formula & symmetry & method & interband part of Im ε(ω) at a photon energy of 1.5 eV \\
\hline
TaWRuRh & I-4m2 & ML-DFT-r2SCAN & 22.2 \\
GeRh$_3$ & Cmmm & ML-DFT-r2SCAN & 38.9 \\
Ti4Fe5SiPdRu6 & P4/mmm & ML-DFT-r2SCAN & 31.2 \\
Hf2Zn2In & Cmmm & ML-DFT-r2SCAN & 24.9 \\